Surrogate-model predictions

## Pm-3m SrMg(111) on P4/mmm TiAlN2(110) [rock salt (100)]
estimated r2SCAN+rVV10 results
separation work: 1 J m-2

## trigonal ZrSe2 (0001) with a MAX-phase Ti2GaN (0001) overlayer
estimated r2SCAN+rVV10 results
remark: this method failed a lab check: work of separation
separation work: 2.2 J m-2

## Fm-3m ZrN(100) on P4132 Ta3Al2C(100)
estimated r2SCAN+rVV10 results
separation work: 3.5 J m-2

## tetragonal Hf2Ge (211) with a body-centered tetragonal In (110) overlayer
estimated r2SCAN+rVV10 results
separation work: 2.2 J m-2

## bcc Na (110) with a bcc W (110) overlayer
estimated r2SCAN+rVV10 results
separation work: 1.5 J m-2

## rhombohedral KErS2 (0001) with a cubic Li2S (111) overlayer
estimated r2SCAN+rVV10 results
separation work: 0.4 J m-2

## cubic Li2Te (111) with an orthorhombic Ru5Si3 (010) overlayer
estimated r2SCAN+rVV10 results
remark: this method failed a lab check: work of separation
separation work: 1.3 J m-2

## P6/mmm TiB2(10-12) on P63/mmc Hf(10-10)
estimated r2SCAN+rVV10 results
separation work: 5 J m-2

## cubic K2Pt (110) with a cubic ZnS (100) overlayer
estimated r2SCAN+rVV10 results
separation work: 0.9 J m-2

## Cmce Ba2PdF6(100) on I4/mmm Sr3Ti2O7(001)
estimated r2SCAN+rVV10 results
separation work: 0.8 J m-2

## tetragonal TiAl3 (001) with a CsCl-type NdZn (100) overlayer
estimated r2SCAN+rVV10 results
separation work: 3.2 J m-2

## trigonal Pr2O2S (0001) with an olivine-type Ca2GeO4 (100) overlayer
estimated r2SCAN+rVV10 results
separation work: 0.9 J m-2

## CsCl-type PrHg (110) with a rock-salt PaN (100) overlayer
estimated r2SCAN+rVV10 results
separation work: 1.6 J m-2

## cubic InAs (110) with a β-NaN3 (01-12) overlayer
estimated r2SCAN+rVV10 results
separation work: 0.3 J m-2

## rhombohedral NaYS2 (10-11) with an orthorhombic ZrPtGe (001) overlayer
estimated r2SCAN+rVV10 results
remark: this method failed a lab check: work of separation
separation work: 1.4 J m-2

## Re (0001)/VN (110)
estimated r2SCAN+rVV10 results
remark: this method has passed no lab check, and failed one on pairs that react
ideal work of separation (W_sep): 3.9 J m-2

## C2/m CuAl(10-1) on Cc Cu2GeS3(010)
estimated r2SCAN+rVV10 results
remark: this method failed a lab check: work of separation
separation work: 1.5 J m-2

## hcp Tl (0001) with a L12 VIr3 (111) overlayer
estimated r2SCAN+rVV10 results
separation work: 2.3 J m-2

## monoclinic Pb2O3 (10-2) with a tetragonal SnO2 (101) overlayer
estimated r2SCAN+rVV10 results
separation work: 1.1 J m-2

## tetragonal WB (001) with an anti-ThCr2Si2-type La2BiO2 (103) overlayer
estimated r2SCAN+rVV10 results
separation work: 1.6 J m-2

## orthorhombic Ca2Ge (001) with a cubic YP (100) overlayer
estimated r2SCAN+rVV10 results
remark: this method failed a lab check: work of separation
separation work: 1 J m-2

## pyrite-type RuSe2 (100) with a cubic LaPd3 (100) overlayer
estimated r2SCAN+rVV10 results
remark: this method failed a lab check: work of separation
separation work: 2.1 J m-2

## PbFCl-type BaHCl (001) with a monoclinic Al2O3 (100) overlayer
estimated r2SCAN+rVV10 results
separation work: 0.3 J m-2

## P63/mcm Zr5Si3(10-10) on Pm-3m CsPbCl3(110)
estimated r2SCAN+rVV10 results
remark: this method failed a lab check: work of separation
separation work: 1.9 J m-2